Estimates, from a fitted model

# ML-estimated C12 [GPa]; ML-estimated melting point [kelvin]
Fe0.85Co0.15 [Im-3m] = 138, 1695
In0.2919Cr0.6811Te = 26.6, 1139
OsCs2I6 = 9.2, 745
K2SBr6 [Fm-3m, #225] = 13.2, 788
GdNb3Cu6 = 104, 1392
Zr0.06Sc0.94 [P63/mmc, #194] = 42.0, 1630
Cr0.9977O0.0023 = 67, 2170
PbCs2Br6 = 8.5, 768